Estimates for ideal, clean interfaces

## P63/mmc La(0001) on I41md NbAs(101)
ML-estimated r²SCAN+rVV10 results
work of separation: 2.98 J/m²

## Fd-3m LaMg2(110) on Cmcm BaPd(010)
ML-estimated r²SCAN+rVV10 results
work of separation: 1.1 J/m²

## hexagonal WS2(0001) covered by AlB2-type ThNi2(0001)
ML-estimated r²SCAN+rVV10 results
remark: this method failed a lab check: work of separation
work of separation: 1.41 J/m²

## orthorhombic BaMgF4(010) covered by monoclinic Cu2GeSe3(010)
ML-estimated r²SCAN+rVV10 results
work of separation: 0.48 J/m²